Output of a DFT surrogate for possibly hypothetical materials (not first-principles results)

With ML-r2SCAN+rVV10 with HSE06 band edges, we obtain for the Pd (100)–MoTe2 monolayer interface (remark: this method failed a lab check) an electron barrier of 0.86 eV. With ML-r2SCAN+rVV10 with HSE06 band edges, we obtain for the HfSiS–MoSSe monolayer (S side down) interface (remark: this method failed a lab check) an electron barrier of 0.48 eV. Calculations on the NiTe2–PtTe2 monolayer interface with ML-r2SCAN+rVV10 with HSE06 band edges (remark: this method failed a lab check) yield an electron barrier of 0.63 eV. Calculations on monolayer SnO on NbN(100) with ML-r2SCAN+rVV10 with HSE06 band edges (remark: this method failed a lab check) yield an electron barrier of 1.36 eV. Calculations on the Ta (110)–MoSi2N4 monolayer interface with ML-r2SCAN+rVV10 with HSE06 band edges (remark: this method failed a lab check) yield an electron barrier of 0.61 eV. With ML-r2SCAN+rVV10 with HSE06 band edges, we obtain for the Fe (110)–MoSe2 monolayer interface (remark: this method failed a lab check) an electron barrier of 0.79 eV. With ML-r2SCAN+rVV10 with HSE06 band edges, we obtain for the Pt (111)–MoSe2 monolayer interface (remark: this method failed a lab check) an electron barrier of 1.02 eV. With ML-r2SCAN+rVV10 with HSE06 band edges, we obtain for the Ru (0001)–MoS2 monolayer interface (remark: this method failed a lab check) an electron barrier of 0.74 eV. With ML-r2SCAN+rVV10 with HSE06 band edges, we obtain for the Cr (110)–PtSe2 monolayer interface (remark: this method failed a lab check) an electron barrier of 1.24 eV. Calculations on the Cu3Au (111)–SnSe2 monolayer interface with ML-r2SCAN+rVV10 with HSE06 band edges (remark: this method failed a lab check) yield an electron barrier of 0.00 eV. Calculations on the Ti3C2Cl2–MoSSe monolayer (S side down) interface with ML-r2SCAN+rVV10 with HSE06 band edges (remark: this method failed a lab check) yield an electron barrier of 0.31 eV. With ML-r2SCAN+rVV10 with HSE06 band edges, we obtain for monolayer GaTe on Zn(10-10) (remark: this method failed a lab check) an electron barrier of 0.70 eV. With ML-r2SCAN+rVV10 with HSE06 band edges, we obtain for the Hf (0001)–antimonene monolayer interface (remark: this method failed a lab check) an electron barrier of 0.81 eV. With ML-r2SCAN+rVV10 with HSE06 band edges, we obtain for the NiAl (110)–WSi2N4 monolayer interface (remark: this method failed a lab check) an electron barrier of 1.64 eV. Calculations on the Ni (100)–PdSe2 monolayer interface with ML-r2SCAN+rVV10 with HSE06 band edges (remark: this method failed a lab check) yield an electron barrier of 1.03 eV. Calculations on the In (101)–α-In2Se3 monolayer (octahedral In down) interface with ML-r2SCAN+rVV10 with HSE06 band edges (remark: this method failed a lab check) yield an electron barrier of -0.55 eV. With ML-r2SCAN+rVV10 with HSE06 band edges, we obtain for the Ni (111)–GaTe monolayer interface (remark: this method failed a lab check) an electron barrier of 0.70 eV. With ML-r2SCAN+rVV10 with HSE06 band edges, we obtain for the Nb2CS2–BiOI monolayer interface (remark: this method failed a lab check) an electron barrier of 0.89 eV. Calculations on the Pd (110)–GeSe monolayer interface with ML-r2SCAN+rVV10 with HSE06 band edges (remark: this method failed a lab check) yield an electron barrier of 1.00 eV. Calculations on the ZrN (100)–WSi2N4 monolayer interface with ML-r2SCAN+rVV10 with HSE06 band edges (remark: this method failed a lab check) yield an electron barrier of -0.05 eV. With ML-r2SCAN+rVV10 with HSE06 band edges, we obtain for the Sc (0001)–antimonene monolayer interface (remark: this method failed a lab check) an electron barrier of 1.05 eV. Calculations on the NiTe2–MoSSe monolayer (Se side down) interface with ML-r2SCAN+rVV10 with HSE06 band edges (remark: this method failed a lab check) yield an electron barrier of 0.96 eV. Calculations on the Os (0001)–phosphorene monolayer interface with ML-r2SCAN+rVV10 with HSE06 band edges (remark: this method failed a lab check) yield an electron barrier of 0.45 eV. With ML-r2SCAN+rVV10 with HSE06 band edges, we obtain for monolayer SnS on Ta(110) (remark: this method failed a lab check) an electron barrier of 1.01 eV.